Predictions of a model fitted to DFT for possibly hypothetical materials (not first-principles results).

GaN/amorphous ScAsO$_4$ interface
functional: ML-r²SCAN with hybrid band edges
remark: a learned potential made the glass; this method failed a lab check
electron barrier: 1.92 eV

ScTaSi2O8 (I-4m2), O vacancy
functional: ML-DD-RSH-CAM
remark: further charges may be stable
transition level above valence band (+1/0): 4.93 eV